Learned estimates of DFT results (not simulated directly)

CdSiN2 (I-42d); ML-DFT-r2SCAN; CBM effective mass 0.3 m0
KNpSiO5 (C2/c); ML-DFT-r2SCAN; hole eff. mass 8 m0
BaMo2B2 (I4/m, tetragonal); ML-DFT-r2SCAN; G 49 GPa
amorphous 70ZnO·20SnO2·10HfO2; ML-r2SCAN+rVV10 (remark: a learned potential made the glass); gravimetric density 6.4 g/cm³
interface of In0.125Al0.25Ga0.625P with GaAs, pseudomorphic on In0.125Al0.875As(001); ML-HSE06 + SOC (remark: this method failed a lab check); conduction band offset of GaAs with respect to In0.125Al0.25Ga0.625P -0.1 eV
Gd5Os3 (P63/mcm, hexagonal); ML-DFT-r2SCAN; ΔHf -0.2 eV per atom
a-Co17As44Te39; ML-r2SCAN with HSE06's shift (remark: a learned potential made the glass; this method failed a lab check); estimated Tauc optical gap 1.0 eV
interface of Si0.75Ge0.25 with Si0.8125Ge0.1875, pseudomorphic on Si(001); ML-HSE06 + SOC (remark: this method failed a lab check); valence band offset of Si0.75Ge0.25 with respect to Si0.8125Ge0.1875 0.1 eV
Hf4GePd8Pt3Au16 (Pnma), (001) surface; ML-DFT-r2SCAN; E_surf 1.0 J m-2
Y6Hf2ZrCo23 (P63/mmc, hexagonal); ML-DFT-r2SCAN; bulk modulus 137 GPa
WRh3 on top of InP (110); ML-r2SCAN with HSE06 band edges (remark: this method failed a lab check); φBn 0.4 eV
Ca2BeAl6C5N4 (Cm, monoclinic); ML-DFT-r2SCAN; hole eff. mass 0.8 m0